Values estimated by a neural network:

When Sb4 Y5 (No. 87) is calculated with ML-DFT (r2SCAN), the cohesive energy with spin-orbit coupling is 4.53 eV/atom.

We ran ML-DFT (r2SCAN) on Ag2 Mn3 Rh1 S6 (No. 38) and found that its wavelength (dip in reflectance) is 511 nm.

We ran ML-r2SCAN+rVV10 shifted to the HSE06 gap on Ca2 Cl1 H3 O3 (No. 11) and found that its Abbe number is 57.9.

We ran ML-r2SCAN+U and HSE06 on BaCo(SO3)F2 (P63) and found that its largest longitudinal e is 0.48 C/m².

We ran ML-r2SCAN shifted to the HSE06 gap on Dy1 O6 Rh1 Sr3 (No. 167) and found that its refractive index at 589 nm (across c) is 2.04.

We ran ML-r2SCAN+rVV10 on Y6GeSb2Se3 (C2/m) and found that its permittivity at 633 nm (ε2) is 7.6.

When In1 S3 Sc1 (No. 9) is calculated with ML-DFT (r2SCAN), the ionic permittivity is 8.6.

We ran ML-DFT (r2SCAN) on Co2Sn3Te3 (R-3) and found that its hydrostatic bulk modulus is 82 GPa.

We ran ML-DFT (r2SCAN) on Mn1 O5 Pb2 (No. 15) (T = 300 K) and found that its lattice thermal conductivity (c) is 1.94 W/(m K).

We ran ML-r2SCAN+U on In1 O6 Sb1 Si1 (No. 15) and found that its elastic constant (C44) is 96.2 GPa.

When C3 N3 Se2 Ti8 (No. 164) is calculated with ML-DFT (r2SCAN), the elastic constant (C13) is 119 GPa.

When Ag1 Cr2 F10 Tl3 (No. 10) (T = 300 K) is calculated with ML-r2SCAN+U, the median free path (heat carriers) is 1.76 nm.

When Ba1 La1 Pt2 (No. 11) is calculated with ML-DFT (r2SCAN), the elastic constant (C66) is 25.7 GPa.

We ran ML-DFT (r2SCAN) on La1 O6 Ru1 Sr2 (No. 12) and found that its highest phonon frequency is 728 cm-1.

We ran ML-DFT (r2SCAN) on B3 Ca4 Gd1 O10 (No. 8) and found that its gap slope with pressure is 54 meV/GPa.

We ran ML-r2SCAN+rVV10 on N9H16Zn9CoP2 (P-1) and found that its distance to the next conduction band is 0.57 eV.

We ran ML-r2SCAN+rVV10 on In5 K4 Na1 Se10 (No. 140) and found that its net moment is 0.000 μB/atom.

When Cd3 Ir10 La19 Si2 (No. 63) is calculated with ML-DFT (r2SCAN), the interband ε2 (0.75 eV) is 45.4.

We ran ML-r2SCAN shifted to the HSE06 gap on Au1 Ca2 N3 (No. 2) and found that its onset of direct absorption at 1 per μm is 1.57 eV.

When Ag3 Au4 Mg1 (No. 139) is calculated with ML-DFT (r2SCAN), the states at the Fermi level is 0.262 per eV per atom.

When Zr2TiAlO (P4/mmm) is calculated with ML-DFT (r2SCAN), the colour CIELAB (L*) is 78.7.

When Al2 B1 La1 Sc2 (No. 6) is calculated with ML-DFT (r2SCAN), the daylight through a 10 nm film is 25.5 %.

When an interstitial H atom in As2 Si1 (No. 55) (growth conditions most conducive to defect formation) is calculated with ML-r2SCAN+rVV10 with HSE06 band edges (remark: further charges may be stable), the formation energy with Fermi level at valence band top (charge 0) is 1.94 eV.

We ran ML-DFT (r2SCAN) on PtSc6Se3S2 (C2/m) and found that its density is 5.40 g/cm³.